Surrogate-model predictions

According to surrogate r²SCAN+rVV10, Y(0001) on PtSi(111) (MnP structure) (remark: this method has passed no lab check, and failed one on pairs that react) has an interface separation energy of 3.68 J/m^2.
According to surrogate r²SCAN+rVV10, Cr(110) on a ZrC(110) substrate (remark: this method has passed no lab check, and failed one on pairs that react) has an interface separation energy of 4.49 J/m^2.